Formula & Functional & Remark & Result \\
\hline
cubic BaF$_2$(111)/trigonal CaMg$_2$N$_2$(0001) & ML-r²SCAN+rVV10 with HSE06 band edges & - & valence-band offset (BaF$_2$ minus CaMg$_2$N$_2$) -6.18 eV \\
orthorhombic antiperovskite Ba$_3$GeO(010)/tetragonal K$_2$HgO$_2$(001), lattice match 2 & ML-r²SCAN+rVV10 with HSE06 band edges & - & valence-band offset (Ba$_3$GeO minus K$_2$HgO$_2$) 2.96 eV \\
GaSe(0001) (P6$_3$/mmc)/cubic LiI(111), lattice match 2 & ML-r²SCAN+rVV10 with HSE06 band edges & - & valence-band offset (GaSe minus LiI) 0.10 eV \\
orthorhombic LaYO$_3$(100)/orthorhombic P$_2$O$_5$(100) & ML-r²SCAN+rVV10 with HSE06 band edges & - & valence-band offset (LaYO$_3$ minus P$_2$O$_5$) 3.15 eV \\
hexagonal WS$_2$(0001)/rhombohedral Ba$_3$W$_2$O$_9$(11$\bar{2}$3) & ML-r²SCAN+rVV10 with HSE06 band edges & - & valence-band offset (WS$_2$ minus Ba$_3$W$_2$O$_9$) 1.99 eV \\
rhombohedral Al$_4$C$_3$(0001)/cubic Ge(110), lattice match 2 & ML-r²SCAN+rVV10 with HSE06 band edges & - & valence-band offset (Al$_4$C$_3$ minus Ge) -0.90 eV \\
PbFCl-type NdSF(001)/tetragonal PdS(101), lattice match 2 & ML-r²SCAN+rVV10 with HSE06 band edges & 4f levels left out & valence-band offset (NdSF minus PdS) -0.95 eV \\
orthorhombic BaCu$_2$Se$_2$(101)/cubic SrN$_2$O$_6$(111) & ML-r²SCAN+rVV10 with HSE06 band edges & - & valence-band offset (BaCu$_2$Se$_2$ minus SrN$_2$O$_6$) 4.83 eV \\
Pn-3m Ag2O(110) on P21/m HfSe3(001) & ML-r²SCAN+rVV10 with HSE06 band edges & - & valence-band offset (Ag$_2$O minus HfSe$_3$) 0.00 eV \\
β-Ba$_2$TiO$_4$(010)/4H-CdBr$_2$(0001) [4H polytype] & ML-r²SCAN+rVV10 with HSE06 band edges & - & valence-band offset (Ba$_2$TiO$_4$ minus CdBr$_2$) 2.34 eV \\
hexagonal InN(10$\bar{1}$0)/rhombohedral ZnTiO$_3$(0001) & ML-r²SCAN+rVV10 with HSE06 band edges & - & valence-band offset (InN minus ZnTiO$_3$) 1.85 eV \\
layered LiNbO$_2$(0001)/hexagonal perovskite Ba$_5$Ta$_4$O$_{15}$(0001) & ML-r²SCAN+rVV10 with HSE06 band edges & - & valence-band offset (LiNbO$_2$ minus Ba$_5$Ta$_4$O$_{15}$) 3.85 eV \\
P63/mmc Li3P(0001) on Pa-3 MgSe2(110) & ML-r²SCAN+rVV10 with HSE06 band edges & - & valence-band offset (Li$_3$P minus MgSe$_2$) 1.10 eV \\
rhombohedral MoS$_2$(0001)/tetragonal Ba$_4$Sb$_2$O(001) & ML-r²SCAN+rVV10 with HSE06 band edges & - & valence-band offset (MoS$_2$ minus Ba$_4$Sb$_2$O) -1.04 eV \\
cubic LiCl(100)/cubic Ge(100) & ML-r²SCAN+rVV10 with HSE06 band edges & - & valence-band offset (LiCl minus Ge) -3.87 eV \\
cubic BaSnO$_3$(100)/cubic InSb(110) & ML-r²SCAN+rVV10 with HSE06 band edges & - & valence-band offset (BaSnO$_3$ minus InSb) -2.68 eV \\
orthorhombic BaBr$_2$(100)/orthorhombic Si$_2$N$_2$O(010) & ML-r²SCAN+rVV10 with HSE06 band edges & - & valence-band offset (BaBr$_2$ minus Si$_2$N$_2$O) -0.34 eV \\
Fmmm Cs2P3(111) on P213 FeSi(100) & ML-r²SCAN+rVV10 with HSE06 band edges & - & valence-band offset (Cs$_2$P$_3$ minus FeSi) 0.26 eV \\
hexagonal Si$_3$N$_4$(10$\bar{1}$0)/rhombohedral YOF(0001) & ML-r²SCAN+rVV10 with HSE06 band edges & - & valence-band offset (Si$_3$N$_4$ minus YOF) 1.92 eV \\
P21/c TlAsS2(001) on F-43m ZnTe(100) & ML-r²SCAN+rVV10 with HSE06 band edges & - & valence-band offset (TlAsS$_2$ minus ZnTe) -1.15 eV \\
F-43m GaP(110) on P43212 Cu2S(100) & ML-r²SCAN+rVV10 with HSE06 band edges & - & valence-band offset (GaP minus Cu$_2$S) -0.02 eV \\
half-Heusler YNiSb(110)/tetragonal ZrO$_2$(101), lattice match 3 & ML-r²SCAN+rVV10 with HSE06 band edges & - & valence-band offset (YNiSb minus ZrO$_2$) 4.28 eV \\
R-3m RbTbSe2(11-20) on P63/mmc BN(0001) & ML-r²SCAN+rVV10 with HSE06 band edges & 4f levels left out & valence-band offset (RbTbSe$_2$ minus BN) 1.88 eV \\
tetragonal Ba$_3$In$_2$O$_6$(001)/tetragonal ScVO$_4$(100) & ML-r²SCAN+rVV10 with HSE06 band edges & - & valence-band offset (Ba$_3$In$_2$O$_6$ minus ScVO$_4$) 1.75 eV \\
cubic ZnSe(110)/monoclinic AlNbO$_4$(001) & ML-r²SCAN+rVV10 with HSE06 band edges & - & valence-band offset (ZnSe minus AlNbO$_4$) 2.79 eV \\
hexagonal LaSeF(10$\bar{1}$0)/cubic PbS(100) & ML-r²SCAN+rVV10 with HSE06 band edges & - & valence-band offset (LaSeF minus PbS) -1.03 eV \\
tetragonal ThOS(001)/tetragonal SnO$_2$(101), lattice match 2 & ML-r²SCAN+rVV10 with HSE06 band edges & - & valence-band offset (ThOS minus SnO$_2$) 1.77 eV \\
cubic CaS(100)/rhombohedral BaSiF$_6$(11$\bar{2}$0) & ML-r²SCAN+rVV10 with HSE06 band edges & - & valence-band offset (CaS minus BaSiF$_6$) 5.13 eV \\
hexagonal Sc$_2$O$_2$S(0001)/rhombohedral NiBr$_2$(0001) & ML-r²SCAN+rVV10 with HSE06 band edges & - & valence-band offset (Sc$_2$O$_2$S minus NiBr$_2$) 1.41 eV \\
tetragonal InGaAs$_2$(112) [zincblende (110)]/trigonal BaMg$_2$As$_2$(0001) & ML-r²SCAN+rVV10 with HSE06 band edges & - & valence-band offset (InGaAs$_2$ minus BaMg$_2$As$_2$) 0.40 eV \\
C-type Tm$_2$O$_3$(110)/monoclinic Ga$_4$GeO$_8$(001) & ML-r²SCAN+rVV10 with HSE06 band edges & 4f levels left out & valence-band offset (Tm$_2$O$_3$ minus Ga$_4$GeO$_8$) 0.52 eV \\
cubic HfO$_2$(111)/chalcopyrite ZnSnSb$_2$(101) & ML-r²SCAN+rVV10 with HSE06 band edges & - & valence-band offset (HfO$_2$ minus ZnSnSb$_2$) -3.79 eV \\